# Surrogate-model predictions (not first-principles results)

With ML-r2SCAN, we obtain for a-La₂₁.₃Si₁₃.₄Y₂.₆O₆₂.₇ (remark: a learned potential made the glass) a formation energy per atom of -3.5 eV per atom. Calculations on the (11-20) surface of TiTaPt4Zn2 [P312] with ML-r2SCAN yield a vacuum work function of 4.7 eV. With ML-r2SCAN, we obtain for the interface between AuSb₂ and 4H-SiC (000-1) an interfacial energy σ of 1.7 J m-2. With ML-r2SCAN, we obtain for In₂CrAl₇Mg₅₈Hf₁₂ [I4mm, #107] an enthalpy of formation of 0.0 eV per atom. Calculations on the Ga (010)/MgGa₂O₄ (001) (spinel structure) interface with ML-r2SCAN+rVV10 with HSE06 band edges yield a Φ_Bn of 1.7 eV. Calculations on TiLi₄O₄ [P-1, #2] with ML-r2SCAN yield a m_e* of 5 m₀. Calculations on In-doped Pd at 700 K with ML-r2SCAN yield a grain boundary segregation free energy of -0.1 eV. With ML-GW (G0W0 from r2SCAN), we obtain for CoNiY₂O₆ [P2₁/c, #14] an estimated energy band gap of 0.9 eV.